{"compound": "GeSe₂ bilayer", "method": "ML-r2SCAN+rVV10", "remark": "this method failed a lab check", "energy per unit area required to separate the layers [J m⁻²]": 0.262}
{"compound": "SrTiO₃(100)/PtF₄(010) interface", "method": "ML-r2SCAN+rVV10 with HSE06 band edges", "VBO (film − the substrate) [eV]": 0.90}